Neural-network predictions for possibly hypothetical materials (not simulated directly)

ML-HSEsol gives KNaMg₂P₂ in #99 (remark: without LO-TO splitting) a highest zone-center phonon frequency of 352 cm⁻¹. ML-r2SCAN predicts that KRbSr₄Nb₂O₁₀ in #4 (remark: without LO-TO splitting) has a highest zone-center phonon frequency of 773 cm⁻¹. ML-r2SCAN gives Ga₄N₂O₃ in #58 (remark: without LO-TO splitting) a highest zone-center phonon frequency of 846 cm⁻¹. ML-r²SCAN+U gives BiScO₃ in #62 (remark: without LO-TO splitting) a highest zone-center phonon frequency of 632 cm⁻¹. ML-r²SCAN+rVV10 predicts that SrZn4CdSe6 in Cc (remark: without LO-TO splitting) has a highest zone-center phonon frequency of 238 cm⁻¹. ML-r2SCAN predicts that Ti₆V₆N₁₁ in #12 (remark: without LO-TO splitting) has a highest zone-center phonon frequency of 636 cm⁻¹. ML-r²SCANh gives Pd2Ru6O11N2 in Cm (remark: without LO-TO splitting) a highest zone-center phonon frequency of 834 cm⁻¹. ML-r²SCAN+rVV10 gives Cd₅In₅Sb₅Te₃S₂ in #2 (remark: without LO-TO splitting) a highest zone-center phonon frequency of 284 cm⁻¹. ML-r²SCAN+U predicts that MnSiO₃ in #8 (remark: without LO-TO splitting) has a highest zone-center phonon frequency of 1055 cm⁻¹. ML-r2SCAN gives Fr₂RbGaF₆ in #225 (remark: without LO-TO splitting) a highest zone-center phonon frequency of 504 cm⁻¹. ML-r²SCANh gives LaHTe₂ in #63 (remark: without LO-TO splitting) a highest zone-center phonon frequency of 1532 cm⁻¹. ML-r²SCAN+rVV10 predicts that Cs₃LaGaIrS₆ in #8 (remark: without LO-TO splitting) has a highest zone-center phonon frequency of 378 cm⁻¹.